Surrogate-model predictions

At the ML-estimated HSE06 level, a complex of Sb substituting for Si and a Co_i interstitial in diamond cubic Si [Fd-3m] (remark: shallow levels aren't counted) shows a +2/+1 thermodynamic level below the CBM of 0.4 eV.
According to surrogate HSE06, Nb on Hf's site next to O on Hf's site in monoclinic HfO2 [P21/c] (remark: shallow levels aren't counted) has a E_C − ε(-4/-5) of 0.45 eV.
At the ML-HSE06 level, the first-neighbour pair formed by the Ca_Al substitutional defect and Hf at a site normally held by Al in sapphire (Al2O3) (remark: shallow levels aren't counted) shows a distance of the +1/0 level below the conduction band of 7.44 eV.
According to surrogate HSE06, one Zr atom in place of a host Sc atom immediately neighbouring one S atom in place of a host O atom in cubic Sc2O3 (remark: shallow levels aren't counted) has a +3/+1 thermodynamic level below the CBM of 4.04 eV.